Estimates for ideal, clean interfaces

## Fm-3m NbC (100) on R3m Ga3PO7 (11-20)
estimated r²SCAN+rVV10 results
remark: this method failed a lab check: work of separation
interfacial work of separation: 1.63 J/m²